Predictions of a model fitted to DFT (not calculations):

Compound, Symmetry, System, Theory, Remark, Result
In0.1875Ga0.8125As0.6875Sb0.3125/Zn0.375Mg0.625Se on InP(001), -, -, ML-HSE06 with spin–orbit coupling, this method failed a lab check, CBO (Zn0.375Mg0.625Se − In0.1875Ga0.8125As0.6875Sb0.3125) 0.57 eV
Co2CuBi4TeO13, P1, -, ML-r2SCAN+U+rVV10, without LO-TO splitting, highest optical phonon frequency at Γ 685 cm-1
monolayer PdSe2 on NiSi2(111), -, -, ML-r2SCAN+rVV10, -, unrelaxed work of separation W_sep 1.84 J m⁻²
Ca3Mg4In4, Immm, (121) surface, ML-RPBE, -, H adsorption energy (RPBE) -0.34 eV